Neural-network predictions for known or invented materials (not simulated directly):

1. Bi10Mo3O24 in C2, interstitial H, in the growth that favours it most: ML-r2SCAN with HSE06 band edges (remark: further charges may be stable) formation energy (EF = Eg/2) 0.2 eV